A (110) slab of gamma-tantalum oxynitride was studied in ML-r²SCAN, where its ionization energy equals 6.6 eV.
Within ML-r2SCAN+rVV10, B and Cs on each other's sites in CsSi3BP4 [Cm] (charge: 0) is found to have an energy to exchange two nearby atoms of 5.1 eV.
CeBi2IO8 [Cmmm] was studied in ML-r²SCAN, where its energy of formation equals -1.5 eV/atom.
Within ML-r2SCAN with HSE06 band edges, Ca5Ge3 on H-terminated diamond(001) (remark: this method failed a lab check) is found to have an electron barrier of 3.6 eV.